# Surrogate-model predictions for real and hypothetical materials (not simulated directly)

La$_{2}$Pd$_{5}$Sn$_{3}$ (010) [Ibam] was studied in ML-r²SCAN, where its adsorption energy of H by r2SCAN equals -0.48 eV. The (131) surface of Nb2VN3 [C2/m] was studied in an ML model of the study of adsorption in HSE06 (starting from r²SCAN's structures), where its adsorption energy of N by HSE06 equals 0.14 eV. Ba$_{6}$Nd$_{3}$Y$_{3}$N$_{8}$ (0001) [P$\bar{3}$] was studied in ML-BEEF-vdW, on RPBE's structures, where its adsorption energy of OH by BEEF-vdW equals -2.14 eV. Ca$_{3}$Ir$_{4}$Zn (201) [P4/mmm] was studied in an ML model of the study of adsorption in HSE06+D4 (starting from r²SCAN+rVV10's structures), where its adsorption energy of H2O by HSE06+D4 equals -0.89 eV. KCuMnS$_{3}$ (10$\bar{1}$) [P2$_{1}$/m] was studied in ML-RPBE, where its adsorption energy of H by RPBE equals 0.05 eV. HfCo$_{3}$GaBr (0001) [P6/mmm] was studied in ML-r²SCAN, where its adsorption energy of S by r2SCAN equals 0.21 eV. Within ML-r²SCAN, spinel MgFe$_{2}$O$_{4}$ (100) is found to have an adsorption energy of O by r2SCAN of 2.35 eV. Within an ML model of the study of adsorption in HSE06 (starting from r²SCAN+rVV10's structures), AgSn$_{2}$As$_{3}$ (010) [Cc] is found to have an adsorption energy of COOH by HSE06 of -0.45 eV. Y$_{4}$Co$_{5}$Pd$_{3}$Rh (10$\bar{1}$4) [R$\bar{3}$m] was studied in ML-r²SCAN, where its adsorption energy of H by r2SCAN equals -0.86 eV. Within ML-RPBE, Fe$_{2}$BeSi$_{2}$ (111) [P4/mmm] is found to have an adsorption energy of H by RPBE of -0.41 eV. Within ML-RPBE, Mg$_{2}$IrTcO$_{6}$ (001) [Pc] is found to have an adsorption energy of H by RPBE of -0.76 eV. BiPd$_{2}$Te$_{2}$ (10$\bar{1}$0) [P6$_{3}$/mmc] was studied in ML-RPBE, where its adsorption energy of H by RPBE equals 0.17 eV.